Output of a DFT surrogate for materials that may not exist (not first-principles results):

Calculations on the In₀.₁₈₇₅Al₀.₈₁₂₅As/In₀.₂₅Al₀.₇₅As₀.₃₇₅P₀.₆₂₅ heterojunction, (001) orientation, at the in-plane lattice constant of AlAs with ML-HSE06+SOC (remark: this method failed a lab check) yield a valence-band edge of In₀.₁₈₇₅Al₀.₈₁₂₅As above that of In₀.₂₅Al₀.₇₅As₀.₃₇₅P₀.₆₂₅ of 0.28 eV.
With ML-HSE06+SOC, we obtain for In0.4375Al0.3125Ga0.25As/In0.125Ga0.875As0.125Sb0.875 on InP(001) (remark: this method failed a lab check) a valence-band edge of In₀.₄₃₇₅Al₀.₃₁₂₅Ga₀.₂₅As above that of In₀.₁₂₅Ga₀.₈₇₅As₀.₁₂₅Sb₀.₈₇₅ of -0.96 eV.
Calculations on the Si₀.₇₁₈₇₅Ge₀.₂₈₁₂₅/Si₀.₁₈₇₅Ge₀.₈₁₂₅ heterojunction, (001) orientation, at the in-plane lattice constant of Si₀.₁₈₇₅Ge₀.₈₁₂₅ with ML-HSE06+SOC (remark: this method failed a lab check) yield a valence-band edge of Si₀.₇₁₈₇₅Ge₀.₂₈₁₂₅ above that of Si₀.₁₈₇₅Ge₀.₈₁₂₅ of -0.30 eV.
Calculations on InP/AlAs0.875Sb0.125 on In0.625Al0.375As(001) with ML-HSE06+SOC (remark: this method failed a lab check) yield a valence-band edge of InP above that of AlAs₀.₈₇₅Sb₀.₁₂₅ of -0.22 eV.